Calculated results with some random noise added

monoclinic HfO2, S-Si pair (S_{O}–Si_{Hf}); approximate HSE (remark: a level of S_O–Si_Hf may be missing); binding energy Eb for S_{O}[0] + Si_{Hf}[0] ⇌ (S_{O}–Si_{Hf})[0] (> 0 is attractive) 2.25 eV
GaP in F-43m, Sn migration by the vacancy mechanism, zinc-blende, on Ga's site, paired with a vacancy of Ga, charge -2; approximate HSE; 3D migration energy barrier Em 1.68 eV